{"compound": "Ba-Mg-Ga compound Ba₃MgGa", "space_group": "#63", "system": "(111) facet", "method": "ML-RPBE", "RPBE-calculated adsorption energy E_ads for CO [eV]": -1.0}
{"compound": "Mn3Fe8Si5", "space_group": "R-3m", "system": "(01-12) surface", "method": "an ML model of the study of adsorption in HSE06 (starting from r2SCAN's structures)", "DFT-HSE06 adsorption energy of atomic hydrogen [eV]": -1.0}
{"compound": "Zr-Ru compound Zr₂Ru₃", "space_group": "#63", "system": "(131) facet", "method": "ML-RPBE", "DFT-RPBE adsorption energy E_ads of H [eV]": -0.9}
{"compound": "Nb-Cu-Rh compound NbCuRh₂", "space_group": "#59", "system": "(001) facet", "method": "ML-RPBE", "DFT-RPBE adsorption energy E_ads of N [eV]": -0.2}
{"compound": "GdFeO3-type YVO₃", "system": "(121) facet", "method": "ML-BEEF-vdW, on RPBE's structures", "ΔE_ads of H* (DFT, BEEF-vdW) [eV]": -0.4}
{"compound": "Er2CuGe6", "space_group": "Amm2", "system": "(111) surface", "method": "ML-r2SCAN", "H adsorption energy (r2SCAN) [eV]": -0.2}
{"compound": "Eu-Sc-In compound EuScIn", "space_group": "#62", "system": "(010) facet", "method": "ML-RPBE", "DFT-RPBE adsorption energy E_ads of N [eV]": -2.1}
{"compound": "Al2SnS", "space_group": "I-42d", "system": "(110) surface", "method": "an ML model of the study of adsorption in HSE06 (starting from r2SCAN's structures)", "adsorption energy E_ads of CO calculated with the HSE06 hybrid functional [eV]": -0.5}
{"compound": "CaCo₂GeSi", "space_group": "#107", "system": "(001) facet", "method": "ML-r2SCAN", "N adsorption energy (r2SCAN) [eV]": -0.7}
{"compound": "Zr-Ag-Ru compound ZrAgRu₂", "space_group": "#123", "system": "(111) facet", "method": "an ML model of the study of adsorption in HSE06 (starting from r2SCAN+rVV10's structures)", "adsorption energy E_ads of CO calculated with the HSE06 hybrid functional [eV]": -2.6}
{"compound": "Sr₄SiSb₃C₃", "space_group": "#63", "system": "(130) facet", "method": "ML-r2SCAN", "H adsorption energy (r2SCAN) [eV]": -0.4}
{"compound": "ScBiTe₃ (scandium bismuth telluride)", "space_group": "#160", "system": "(112̄0) facet", "method": "an ML model of the study of adsorption in HSE06 (starting from r2SCAN's structures)", "DFT-HSE06 adsorption energy of atomic nitrogen [eV]": 0.8}